{"formula": "Cs2IBr", "sg": "P4/mmm", "case": "paired I-on-Cs and Cs-on-I antisites, charge: 0", "xc": "ML-r²SCAN+rVV10", "antisite pair formation energy (nearby sites) [eV]": 3.48}
{"formula": "ZrCu2Bi2", "sg": "Cmcm", "case": "neutral Zr vacancy defect, Zr-rich", "xc": "ML-r2SCAN", "formation enthalpy [eV]": 1.99}
{"formula": "CaCuGa3", "sg": "I4mm", "xc": "ML-r2SCAN", "incompressibility [GPa]": 73}
{"formula": "Ca7As4", "sg": "C2/m", "xc": "ML-r2SCAN", "shear elastic modulus [GPa]": 23.2}
{"formula": "In2Al3As5", "sg": "Cmc21", "xc": "ML-r2SCAN", "remark": "without LO-TO splitting", "highest optical phonon frequency at Γ [cm⁻¹]": 368}
{"formula": "BaGa2H", "sg": "P3m1", "xc": "ML-PBEsol", "shear elastic modulus [GPa]": 30.0}
{"formula": "stack with a mixed oxide of lutetium (50%) and tin (50%) between amorphous SiO2 and amorphous HfO2 at a coverage of 3.6×10¹⁴ cations/cm²", "xc": "ML-r2SCAN", "remark": "a learned potential made the glass; this method failed a lab check; the HfO2 is largely crystalline", "gate threshold voltage shift [V]": -0.131}
{"formula": "a-SiLaON (21.7 at.% Si, 17.8 at.% La, 41.1 at.% O and 19.4 at.% N)", "xc": "ML-r2SCAN", "remark": "a learned potential made the glass", "estimated band gap including tail states [eV]": 3.24}